Estimates, from a fitted model

Regarding Ba0.43Pb0.57HfO3, its ML-estimated highest phonon frequency is 753 cm⁻¹.